Estimates, from a fitted model

For each compound: ML-estimated polycrystalline bulk modulus [GPa]; ML-estimated temperature of fusion [kelvins]; ML-estimated volume per atom [Å³]; ML-estimated shear modulus [GPa]; ML-estimated thermal conductivity κ [W m⁻¹ K⁻¹]
Nb5B6: 270, 3200, 10.82, 210, 90
K3GaSe3: 19, 1000, 31.6, 9, 1.0
Rb3Co (P63cm): 5.8, 470, 57.0, 1.8, 10
Ca1.01Sn1.01Fe0.01Si0.245Ti0.735O5 (C2/c): 140, 1700, 12.27, 63, 2.4
AlC2: 130, 1700, 10.69, 75, 49
TiGeO4: 220, 1600, 10.06, 100, 5.0
CrGeS3: 40, 1200, 19.46, 25, 3.6
RhPd3Si8 (Pm-3m): 150, 1200, 15.12, 47, 23
Zr2Os3O10: 250, 2000, 11.04, 90, 10
Cs0.0166Rb0.8134Fe1.72S2: 28, 1200, 22.4, 15, 1.9
Ba2Y(ZnO2)4: 110, 1900, 14.44, 49, 2.0
CdBr3O2: 22, 540, 23.7, 10, 1.1
AgS2: 59, 860, 19.64, 17, 9
SOF: 10, 260, 16.42, 6.9, 2.0
PrMo2O9: 50, 1200, 15.53, 26, 1.8
HfNbInN: 180, 2100, 15.72, 90, 17
Mg0.14Mn0.86Sc2O4: 170, 2200, 12.08, 67, 6.6
Ba1.5Sr0.5NiTe4Cl2O10: 38, 1100, 17.88, 22, 1.1
VNiCu: 170, 1400, 11.95, 73, 38
LaB0.6Co0.4N2: 140, 1800, 12.93, 63, 4.1
EuMoO4: 90, 1700, 13.87, 41, 3.9
Ce3Pt5: 120, 1900, 20.7, 39, 6.1
SiMo5P2: 250, 2200, 14.14, 120, 16
In0.7Al0.3As: 64, 1300, 26.1, 32, 6.6
Li3GaH6: 24, 600, 9.34, 21, 3.0
Mn1.11Mg0.02As: 38, 1200, 17.19, 36, 6.5
MnI4: 13, 620, 38.9, 7.2, 0.9
PrOs4Ga12: 130, 1500, 16.95, 64, 6.4
ScAg3F6 (P21/c): 56, 890, 14.37, 13, 0.8
BaV2O4: 120, 2000, 12.88, 64, 3.5
Ge0.96Hf0.04Te (R3m): 36, 900, 27.3, 20, 1.5
CrIrP: 210, 1800, 13.37, 110, 7.1